Estimated by a model fitted to DFT

Within estimated HSE06, the Cr_i-O_i pair in zinc-blende SiGe (an ordered alloy) is found to have a binding energy for E_F pinned at the conduction band's bottom of 0.54 eV. A complex of Se substituting for N and a N atom at an interstitial site in wurtzite GaN [P63mc] was studied in estimated HSE06, where its binding energy for Se_N(+1) + N_i(0) → Se_N–N_i(+1) equals -0.74 eV.